Estimates, from a fitted model

# ML-estimated modulus of elasticity [GPa]; ML-estimated Debye temperature [K]; ML-estimated highest Γ-point phonon frequency [cm⁻¹]; ML-estimated atomic volume [Å³]
Nb1.3Co1.7Si 320 470 446 13.18
Nb1.53Co1.47 230 390 290 14.14
Ti0.08W0.92C 595 640 729 10.51
FeRh0.98Ru0.02 190 360 225 13.38
hexagonal Zr2Al0.5Sn0.5C (space group P63/mmc) 220 470 564 17.35
Yb3AlC2 110 270 615 18.57
I8Ni 16 110 223 40.5
Rh0.8Fe0.2 320 430 231 13.53
Zn10.24Au0.05Co2.66 150 350 283 14.13
Ba2.5Eu1.5In3Ge4 (space group C2/m) 59 190 209 28.8
Mg2GeSiP4 90 420 473 21.3
YAl3Sb4 62 250 323 28.3
Co2.7Nb0.3 230 440 291 11.77
Al2Si 90 450 345 18.08
Al3Co2 220 600 400 13.11
Fe5Si6 300 670 449 11.74
GaSi4 130 480 485 19.50
Nb4Bi2O13 140 370 919 13.28
Ca2Ba2LiAl5Si6 90 370 459 22.9
Cs6Sr(TeO5)2 43 200 697 21.8
Ta0.65Fe0.35 250 320 290 15.53
SeNi2 110 310 268 13.62
V0.99Mn0.01 100 390 261 13.80
Sb2CS 35 190 821 23.1
Sm5Mg5Ru12Os4Si6 180 310 428 16.78
Nb0.5V0.5Si2 350 710 425 13.72
TiGa4Fe2SiO12 160 520 930 10.91
Co0.8Ni0.2 220 450 275 11.07
Ta0.54Fe0.074Co0.296Al0.09 240 320 366 14.88
Ga6H11SeSi 29 260 2098 14.01
Zr0.67Nb0.33C 450 720 636 12.32
Ti2Zr3Cl2N3 190 440 562 14.41